Calculated results with some random noise added

## 4H-SiC (P63mc), Mg on Si's site next to interstitial O
approximate HSE06 results
binding energy (attraction positive) for Mg_Si(-2) + O_i(0) → Mg_Si–O_i(-2): 0.69 eV

## monoclinic HfO2, O vacancy immediately neighbouring substitutional N on the O site
approximate HSE06 results
remark: N_O–v_O(+6) may not be converged; the host may rearrange around N_O–v_O(+5)
(+6/+5) level measured from the valence band maximum: 0.97 eV